Predictions of a model fitted to DFT (not simulated directly):

formula & symmetry & functional & remark & maximum zone-center phonon frequency (no LO-TO splitting) [cm-1] \\
\hline
Mg4Rh3Cu & I4/mmm & ML-r2SCAN & without LO-TO splitting & 311 \\
In4Ge4O13F & F-43m & ML-r2SCAN & without LO-TO splitting & 801 \\